Machine-learning estimates, not calculations

P63mc BeO(10-10) on P63/m LaBr3(11-20) by ML-estimated r2SCAN+rVV10 => work of separation 0.22 J/m^2
F-43m NdPdBi(100) with a P6₃mc AlN(10-10) overlayer by ML-estimated r2SCAN+rVV10 => work of separation 1.63 J/m^2
Cmcm NiB(110) with a P4₂/mnm MoO₂(001) overlayer by ML-estimated r2SCAN+rVV10 => work of separation 1.92 J/m^2
P63/mmc Hf2S(10-12) on Fm-3m Au(100) by ML-estimated r2SCAN+rVV10 => work of separation 3.67 J/m^2